ML estimates for known or invented materials.

ML-r²SCAN run on TiAl–BAs(110) interface finished: specific interface energy γi = 0.6 J m-2
ML-r²SCAN run on Ni3B on SiGe(001) finished: specific interface energy γi = 0.4 J m-2
ML-r²SCAN run on Zr3Si2–GaAs(001) interface finished: specific interface energy γi = 0.2 J m-2
ML-r²SCAN run on ScAl3–6H-SiC(000-1) interface finished: specific interface energy γi = 1.6 J m-2
ML-r²SCAN run on ErH2 on F-terminated diamond(110) finished: specific interface energy γi = -4.7 J m-2
ML-r²SCAN run on Ni3Sb–AlP(001) interface finished: specific interface energy γi = 0.7 J m-2
ML-r²SCAN run on TaB2 on H-terminated diamond(001) finished: specific interface energy γi = 2.4 J m-2
ML-r²SCAN run on MgY on AlN(0001) finished: specific interface energy γi = 1.0 J m-2
ML-r²SCAN run on Mg2Er–6H-SiC(0001) interface finished: specific interface energy γi = 0.9 J m-2
ML-r²SCAN run on YH2–diamond(110) interface finished: specific interface energy γi = 3.5 J m-2
ML-r²SCAN run on RuAl–AlGaAs2(001) interface finished: specific interface energy γi = 1.1 J m-2
ML-r²SCAN run on Pd–InAs(001) interface finished: specific interface energy γi = -0.9 J m-2
ML-r²SCAN run on CrP2–SiGe(001) interface finished: specific interface energy γi = 1.3 J m-2
ML-r²SCAN run on BeAu–AlP(110) interface finished: specific interface energy γi = 0.9 J m-2
ML-r²SCAN run on MnAlGe–ZnS(001) interface finished: specific interface energy γi = 1.2 J m-2
ML-r²SCAN run on K on InAs(001) finished: specific interface energy γi = -0.5 J m-2
ML-r²SCAN run on Lu5Si3–GaAs(001) interface finished: specific interface energy γi = -0.6 J m-2
ML-r²SCAN run on VNi2Ga–Si(110) interface finished: specific interface energy γi = 0.1 J m-2
ML-r²SCAN run on Hf3Ge2 on 3C-SiC(001) finished: specific interface energy γi = 1.8 J m-2
ML-r²SCAN run on TiRe on GaP(110) finished: specific interface energy γi = 0.3 J m-2
ML-r²SCAN run on Zr3Cu4Si2–AlAs(001) interface finished: specific interface energy γi = 0.6 J m-2
ML-r²SCAN run on Sc5Si3–Si(001) interface, with segregated Sc finished: specific interface energy γi = 0.5 J m-2
ML-r²SCAN run on ZrNi2Ga–O-terminated diamond(110) interface finished: specific interface energy γi = -2.0 J m-2
ML-r²SCAN run on Mo2N–diamond(001) interface finished: specific interface energy γi = 3.9 J m-2
ML-r²SCAN run on BaSi–InGaAs2(110) interface finished: specific interface energy γi = -0.7 J m-2
ML-r²SCAN run on ZrGa2–BAs(110) interface finished: specific interface energy γi = 1.1 J m-2
ML-r²SCAN run on TiSi–Ga2AsSb(110) interface finished: specific interface energy γi = 1.0 J m-2
ML-r²SCAN run on NiAs2–O-terminated diamond(110) interface finished: specific interface energy γi = 1.4 J m-2
ML-r²SCAN run on Re2P–AlN(0001) interface finished: specific interface energy γi = 2.4 J m-2
ML-r²SCAN run on AuIn2–ZnO(0001) interface finished: specific interface energy γi = 1.0 J m-2
ML-r²SCAN run on Nb3Sn–InGaP2(110) interface finished: specific interface energy γi = 0.2 J m-2
ML-r²SCAN run on LaIr5 on AlN(0001) finished: specific interface energy γi = 1.1 J m-2